A fitted model's guesses for real and hypothetical materials (not first-principles results):

ML-r2SCAN run on La6Sc12Sn2Pd3Au4 in Cm, monoclinic finished: incompressibility = 67 GPa
ML-r2SCAN+rVV10 run on Zn6Te3SeS2 in Imm2, orthorhombic finished: estimated band gap = 1.56 eV
an ML model of a dielectric-dependent hybrid with spin–orbit coupling run on KNb0.5Sb0.5O3/NaTa0.5Sb0.5O3 heterojunction, strained to SrTiO3 (001) (remark: this method failed a lab check) finished: valence band step from NaTa0.5Sb0.5O3 to KNb0.5Sb0.5O3 = 0.14 eV
an ML model of the study of adsorption in HSE06+D4 (starting from r2SCAN's structures) run on ScAuHg(001) slab in Pnma, orthorhombic finished: E_ads(H) from HSE06+D4 = -0.22 eV
ML-r2SCAN+rVV10 run on Pnma Sb2S3(100) on Pbam Bi2Al4O9(001), fit 2 (remark: this method failed a lab check) finished: work of separation per unit area = 0.31 J/m²
ML-r2SCAN+rVV10 run on glassy Se0.77As0.17Sn0.06 (remark: a learned potential made the glass) finished: E_form = -0.03 eV atom⁻¹
ML-r2SCAN+rVV10 with HSE06 band edges run on I4/mmm In(101) on P21 HfZrO4(10-2) [ferroelectric hafnia (210)] (remark: this method failed a lab check) finished: Schottky barrier to the conduction band = 1.73 eV
ML-r2SCAN run on Be6Te3As4 in I-4m2, tetragonal, temperature: 300 K finished: κL (isotopically pure) = 53 W/mK
ML-r2SCAN+rVV10 with HSE06 band edges run on P63/mmc Ti2AlC(0001) on Cm AlGa3N4(010) [wurtzite (11-20)] (remark: this method failed a lab check) finished: Schottky barrier to the conduction band = 0.99 eV
ML-r2SCAN+rVV10 run on glassy zirconium hafnium aluminum oxynitride (Hf/(Zr+Hf+Al) = 0.29, Al/(Zr+Hf+Al) = 0.23, N/(N+O) = 0.85) (remark: a learned potential made the glass) finished: Young modulus = 164 GPa
ML-r2SCAN run on VSi2 in P6422, hexagonal, Si and V on each other's sites, charge: 0 finished: antisite pair formation energy (nearby sites) = 4.34 eV
ML-r2SCAN+rVV10 with HSE06 band edges run on trigonal HfTe2(0001)/PbIrO3(100) (Pm-3m) (remark: this method failed a lab check) finished: Schottky barrier to the conduction band = 0.71 eV
ML-r2SCAN run on Al3TaAg4 in P4/mmm finished: incompressibility = 120 GPa
ML-r2SCAN+rVV10 with HSE06 band edges run on orthorhombic CaMnO3(010)/tetragonal SnO2(101) heterojunction finished: valence band step from SnO2 to CaMnO3 = 0.17 eV
ML-r2SCAN+rVV10 with HSE06 band edges run on NbSe2 contact to monolayer ZrS2 (remark: this method failed a lab check) finished: Schottky barrier to the conduction band = 0.69 eV
ML-r2SCAN with hybrid band edges run on Y0.8La0.2O1.5 gate dielectric on Si (remark: a learned potential made the glass; this method failed a lab check) finished: conduction band step from Si to Y0.8La0.2O1.5 = 1.67 eV
ML-r2SCAN+rVV10 run on glassy C0.55H0.31Hf0.14 (ρ = 1.830 g/cm³) (remark: a learned potential made the glass) finished: Young modulus = 115 GPa
an ML model of a dielectric-dependent hybrid with spin–orbit coupling run on La0.5Y0.5Al0.5In0.5O3/SrSnO3 on BaTiO3(001) (remark: this method failed a lab check) finished: conduction band step from La0.5Y0.5Al0.5In0.5O3 to SrSnO3 = -2.32 eV
ML-r2SCAN+rVV10 on a learned potential's paths run on BiSbSe3 in P2/m, Se migration by the interstitial mechanism, path: the easiest finished: activation energy for migration = 0.40 eV
an ML model of a dielectric-dependent hybrid with spin–orbit coupling run on β-AlIn0.25Ga0.75O3/β-Al1.25In0.5Ga0.25O3 heterojunction, strained to β-Al0.75In0.5Ga0.75O3 (010) (remark: this method failed a lab check) finished: valence band step from β-Al1.25In0.5Ga0.25O3 to β-AlIn0.25Ga0.75O3 = 0.09 eV
ML-r2SCAN run on Ti2Pb2C(111) slab in F-43m, cubic finished: surface energy = 0.46 J/m²
ML-r2SCAN+rVV10 run on spinel Co3O4(100) with a hexagonal WS2(0001) overlayer (remark: this method failed a lab check) finished: work of separation per unit area = 0.55 J/m²
ML-r2SCAN+rVV10 with HSE06 band edges run on cubic PbS(100)/rhombohedral Ba3Nb2O8(01-15) heterojunction finished: valence band step from Ba3Nb2O8 to PbS = 3.24 eV
ML-HSE06 run on CsZnIn5GePt5 in P6/mmm, hexagonal finished: estimated band gap = 0.00 eV